Neural-network predictions for real and hypothetical materials (not simulated directly):

## Zn7Ni8TiO16 (R-3m)
ML-r²SCAN+U results
plasma frequency: 1.81 eV